Rough figures, taken from calculations and perturbed at random.

Next is Al alloyed with Hf (T = 650 K), where approximate r2SCAN puts the solute segregation energy at the strongest trapping site at about -0.6 eV.
In approximate r2SCAN, the solute segregation energy at the strongest trapping site associated with Al alloyed with Be (T = 700 K) is about -0.20 eV.
The table lists the approximate r2SCAN solute segregation energy at the strongest trapping site for Zr in Mo at 500 K as -1.3 eV.
According to approximate r2SCAN, the solute segregation energy at the strongest trapping site for Pt alloyed with C (T = 700 K) equals -0.89 eV.
Applied to Pt alloyed with Cu (T = 500 K), approximate r2SCAN gives the solute segregation energy at the strongest trapping site as 0.3 eV.
If you need the solute segregation energy at the strongest trapping site for Ag alloyed with Ni (T = 800 K), approximate r2SCAN gives -0.55 eV.
Method: approximate r2SCAN; property: solute segregation energy at the strongest trapping site; structure: W alloyed with Tc (T = 400 K); value: -0.78 eV.
The approximate r2SCAN prediction for the solute segregation energy at the strongest trapping site of Br in W at 900 K is about -3.24 eV.
What does approximate r2SCAN give for the solute segregation energy at the strongest trapping site of Ti alloyed with vanadium (T = 600 K)? about -0.54 eV.
